# Values estimated by a neural network (not calculations)

Formula & Symmetry & Method & Average volume per atom [Å3/atom] \\
\hline
RbSr$_{2}$O$_{4}$ & Pma2 & ML-r2SCAN+U & 17.4 \\